Estimates, from a fitted model

For each compound: ML-estimated formation enthalpy [eV/atom]; ML-estimated thermal conductivity [W/(m K)]; ML-estimated Debye temperature [K]; ML-estimated bulk modulus [GPa]; ML-estimated Young's modulus [GPa]
InTeCl7 is -0.91 0.64 154 12.4 17.4
LaGdO3 is -3.78 2.1 384 135 165
LiAlIr3Br13 is -0.76 0.74 133 16.5 20.5
AlAu is -0.41 51 252 124 118
Fe2.8Tl0.2N1.08 is -0.06 5.5 382 162 168
Ho2Lu3Cu2Cl3O8 is -2.97 3.6 299 88 113
Ta4Cu12S13 is -0.66 2.1 255 52 66
B3Ir is -0.14 27 489 275 320
AuI3 is -0.06 0.71 104 13.0 18.5
Ba5Y3F19 is -4.33 2.3 317 65 78
TaSb2Cl11 is -1.12 0.61 149 11.8 17.3
Li6Mg3ZnO7 is -2.40 5.0 750 102 176
Na2Sn2O3 is -1.59 2.2 277 30.4 49.3
HfAl1.7Rh1.3 is -0.91 15 317 161 171
Tb5Mo3 is -0.01 4.7 176 69 65
Cmcm TaGaB is -0.46 27 427 202 298